{"compound": "PbICl2", "space_group": "No. 2", "method": "ML-G0W0 with spin-orbit coupling", "estimated band gap [eV]": 3.08}
{"compound": "ZrLi2Na2O4", "space_group": "No. 12", "method": "ML-HSE", "estimated band gap [eV]": 5.13}
{"compound": "MoNbZrS5", "space_group": "No. 107", "method": "ML-HSE", "estimated band gap [eV]": 0.00}
{"compound": "Al2CdGeN4", "space_group": "No. 31", "method": "ML-HSEsol", "estimated band gap [eV]": 3.56}
{"compound": "RuSrBa2O6", "space_group": "No. 225", "method": "ML-GW (G₀W₀@r²SCAN)", "estimated band gap [eV]": 0.79}
{"compound": "AcLaO2S", "space_group": "No. 107", "method": "ML-HSE", "estimated band gap [eV]": 4.08}
{"compound": "Al3LaCaO7", "space_group": "No. 35", "method": "ML-DD-RSH-CAM with spin-orbit coupling", "estimated band gap [eV]": 8.04}
{"compound": "Si24H32N4O6", "space_group": "P-1", "method": "ML-HSE", "estimated band gap [eV]": 3.65}
{"compound": "InSmTe2", "space_group": "No. 11", "method": "ML-HSE", "remark": "4f levels left out", "estimated band gap [eV]": 0.91}
{"compound": "CrMg2O3I", "space_group": "No. 129", "method": "ML-HSE", "estimated band gap [eV]": 2.80}
{"compound": "Sr3Ba3Te2Se4", "space_group": "No. 2", "method": "ML-HSE", "estimated band gap [eV]": 2.61}
{"compound": "ZrCu2CaO4", "space_group": "No. 13", "method": "ML-GW (G₀W₀@r²SCAN)", "estimated band gap [eV]": 3.38}